Note: every value here is a machine-learned estimate of the named method's result; none was calculated or measured. Some random noise has been added.

For Mo at an interstitial site with a single Br atom replacing F as its nearest neighbour in fluorite CaF2, the neutral-state binding energy expected from estimated HSE06 is -0.2 eV.
Using estimated HSE06, we find that the pair binding energy (neutral charge states, negative if unbound) for one F atom in an interstitial position adjacent to substitutional Sn on the Sr site in tetragonal SrTiO3 is 3.28 eV.
With exchange and correlation described by estimated HSE06, the defect-pair binding energy (all species neutral, positive for attraction) for the nearest-neighbour pair of the Ni_Cu substitutional defect and Pd at an interstitial site in Cu2O (Pn-3m) is 1.0 eV.
For the pair binding energy (neutral charge states, negative if unbound) for the F_i defect directly beside one S atom in place of a host O atom in rutile SnO2, the estimated HSE06 value is 1.1 eV.
